Learned estimates of DFT results for known or invented materials:

With ML-r²SCAN+rVV10, we obtain for Te$_{3}$Ti$_{2}$ (P$\bar{3}$1c) a predicted energy band gap of 0.00 eV. With ML-DFT (r2SCAN), we obtain for B$_{2}$FeRh$_{3}$Sc$_{2}$Zn$_{2}$ (Pbam) a predicted energy band gap of 0.00 eV. Calculations on Y2Ag5Ga2 (P4/mmm) with ML-DFT (r2SCAN) yield a predicted energy band gap of 0.00 eV. Calculations on ordered GeSb$_{0.5}$As$_{1.5}$ (Pmc2$_{1}$) with ML-r²SCAN+rVV10 yield a predicted energy band gap of 0.73 eV. Calculations on BNTa$_{2}$ (P6$_{3}$/mmc) with ML-DFT (r2SCAN) yield a predicted energy band gap of 0.00 eV. Calculations on Pd$_{5}$RhSe$_{12}$ (C2/m) with ML-r²SCAN+rVV10 yield a predicted energy band gap of 0.00 eV. Calculations on As$_{10}$Cs$_{2}$Ge$_{3}$K$_{3}$Na$_{13}$ (Pnma) with ML-r²SCAN+rVV10 yield a predicted energy band gap of 1.05 eV. Calculations on NiPd2Ag (P4/mmm) with ML-DFT (r2SCAN) yield a predicted energy band gap of 0.00 eV.